Machine-learning estimates, not calculations

We ran ML-estimated r2SCAN+rVV10 on the Ir(111)/Ti-terminated 211 MAX-type Ti$_2$GaC(0001) interface (remark: this method has passed no lab check, and failed one on pairs that react) and found that its interfacial cleavage energy is 6.16 J/m2.
We ran ML-estimated r2SCAN+rVV10 on Fmmm Rb2P3(111) on P-3m1 La2O3(0001) and found that its work of separation (WoS) is 0.44 J/m2.
We ran ML-estimated r2SCAN+rVV10 on Au(110) on a Nb$_5$Te$_4$(100) substrate and found that its work of separation (WoS) is 1.15 J/m2.
When Pm-3m Ti3InN(100) on P63/mmc LaSeF(10-10) is calculated with ML-estimated r2SCAN+rVV10 (remark: this method failed a lab check: work of separation), the work of separation (WoS) is 0.82 J/m2.
We ran ML-estimated r2SCAN+rVV10 on Pmn21 TaIrTe4(001) on P4mm BaTiO3(100) (remark: this method failed a lab check: work of separation) and found that its work of separation (WoS) is 0.45 J/m2.
We ran ML-estimated r2SCAN+rVV10 on Fm-3m HoTe(100) on I4/mcm TlSe(211) (remark: this method failed a lab check: work of separation) and found that its work of separation (WoS) is 0.97 J/m2.
We ran ML-estimated r2SCAN+rVV10 on Be(10$\bar{1}$1) on a Mg$_2$Sn(111) substrate (remark: this method failed a lab check: work of separation) and found that its work of separation (WoS) is 1.15 J/m2.
When Pt$_2$Si(112) on a LaVO$_4$(010) substrate is calculated with ML-estimated r2SCAN+rVV10 (remark: this method failed a lab check: work of separation), the work of separation (WoS) is 0.79 J/m2.
We ran ML-estimated r2SCAN+rVV10 on ThNi$_2$(10$\bar{1}$1) on a MgI$_2$(0001) substrate (remark: this method failed a lab check: work of separation) and found that its work of separation (WoS) is 0.33 J/m2.
We ran ML-estimated r2SCAN+rVV10 on Ar(100) on a MgO(100) substrate and found that its work of separation (WoS) is 0.16 J/m2.
When I4/mcm W5Si3(101) on Pnma LaGaO3(110) is calculated with ML-estimated r2SCAN+rVV10 (remark: this method failed a lab check: work of separation), the work of separation (WoS) is 2.23 J/m2.
When Fm-3m Cu(110) on Cmme Pb2OClF(001) is calculated with ML-estimated r2SCAN+rVV10 (remark: this method failed a lab check: work of separation), the work of separation (WoS) is 0.78 J/m2.
When Pm-3m TbMg(110) on C2/c SrGa4O7(001) is calculated with ML-estimated r2SCAN+rVV10 (remark: this method failed a lab check: work of separation), the work of separation (WoS) is 2.54 J/m2.
When the Cu$_3$Au(111)/lithium metasilicate-type Li$_2$SiO$_3$(100) interface is calculated with ML-estimated r2SCAN+rVV10 (remark: this method failed a lab check: a work of adhesion's change between two substrates), the interfacial cleavage energy is 0.56 J/m2.
When Ta$_3$AlC$_2$(0001) on a K$_2$Pt(110) substrate is calculated with ML-estimated r2SCAN+rVV10 (remark: this method failed a lab check: work of separation), the work of separation (WoS) is 2.04 J/m2.
When ZrB$_2$(10$\bar{1}$1) on a ScB$_2$(10$\bar{1}$1) substrate is calculated with ML-estimated r2SCAN+rVV10, the work of separation (WoS) is 5.94 J/m2.